# Surrogate-model predictions for real and hypothetical materials

ML-r2SCAN and r2SCAN+rVV10 predicts that CaZn₂Br₆·6H₂O in C2/m has a static dielectric constant κ of 6.14.

ML-r2SCAN+U and HSE06 gives MnV6SeO13 in I-4 a static dielectric constant κ of 17.7.

ML-r2SCAN predicts that RhSr₂H₇ in P2₁/c has a static dielectric constant κ of 11.4.

ML-r2SCAN predicts that InSrF₅ in C2/c has a static dielectric constant κ of 6.8.

ML-r2SCAN+U and HSE06 predicts that In₂Lu₄Sr₄O₁₃ in P4/mmm has a static dielectric constant κ of 18.9.

ML-r2SCAN gives Li₂K₂P₂O₇ in C2/c a static dielectric constant κ of 6.39.

ML-r2SCAN+U, with HSE06's ε∞ predicts that V5W3O20 in P-1 has a static dielectric constant κ of 21.1.

ML-r2SCAN predicts that AlHfLi₂Sb₃O₁₀ in P-1 has a static dielectric constant κ of 18.8.

ML-r2SCAN+U, with HSE06's ε∞ gives FeCaSi₄O₁₀ in P4/ncc a static dielectric constant κ of 6.20.

ML-r2SCAN+U, with HSE06's ε∞ gives MoAlFe₂O₆ in R3 a static dielectric constant κ of 16.7.

ML-r2SCAN gives BiLaCa₂O₆ in R-3 a static dielectric constant κ of 19.9.

ML-r2SCAN+U and HSE06 predicts that RuNaCs₂F₆ in C2/m has a static dielectric constant κ of 6.32.